However they are worded, all statements below give machine-learned estimates of the named method's results, not calculations or measurements. Some random noise has been added.

Question: For calcium incorporated on the germanium sublattice adjacent to sodium incorporated on the germanium sublattice in zinc blende SiGe (F-43m, ordered alloy), what is the complex binding energy for neutral defects (energy cost of separating the pair) in ML-estimated HSE06? Answer: 2.9 eV.
Using ML-estimated HSE06, we find that the interstitial trapping energy (energy before capture minus energy after, neutral charge states throughout) for a single molybdenum interstitial added to the C3V cluster in α-germanium is 4.71 eV.
The entry for an extra titanium atom between lattice sites bound to a cluster of two Al substituted next to a vacancy in α-germanium records the ML-estimated HSE06 capture energy (drop in energy on adding one neutral interstitial to the neutral cluster) as 2.0 eV.
For the As-Ni pair (As_Si–Ni_Si) in zinc-blende SiGe (ordered alloy phase), we find the ML-estimated HSE06 binding energy Eb (energy cost of separating the pair) for neutral pair from neutral constituents to be 1.3 eV.
[ML-estimated HSE06] The binding energy E_b (positive = bound) for neutral pair from neutral constituents for interstitial vanadium next to interstitial Zn in diamond-cubic Ge (Fd-3m) is about 1.0 eV.
With ML-estimated HSE06, the Eb for neutral defects (energy cost of separating the pair) for a Zn–Nb defect pair (Zn(i)–Nb(Si)) in Si-I is about 3.1 eV.
The binding energy (neutral pair from neutral constituents, positive means attraction) obtained with ML-estimated HSE06 for Oᵢ–Na_Ge in germanium (Ge) is 1.6 eV.
Based on ML-estimated HSE06, the E_bind (positive means attraction) for neutral pair from neutral constituents for an indium substitutional next to a phosphorus substitutional (InGe–PGe) in germanium (Ge) is estimated at 1.7 eV.
In the case of a Pt–Sc defect pair (Pt_Si–Scᵢ) in silicon-I, the binding energy (positive if they attract) (between neutral defects) from ML-estimated HSE06 is about 1.87 eV.
Modelling the (Be_Si–Be_Ge) defect complex in zinc blende Si0.5Ge0.5 (alloy in an ordered configuration) with ML-estimated HSE06, one finds that the association energy for neutral pair from neutral constituents (isolated defects minus complex) is about 0.7 eV.
At the ML-estimated HSE06 level, the interstitial trapping energy (energy before capture minus energy after, neutral charge states throughout) for the Zn3V cluster in Si-I with interstitial nitrogen attached is about 3.31 eV.
For an extra palladium atom between lattice sites held at the Ge4V cluster in elemental silicon, the interstitial binding energy (relative to the existing neutral cluster and a distant neutral interstitial, positive if bound) at the ML-estimated HSE06 level of theory is 3.20 eV.
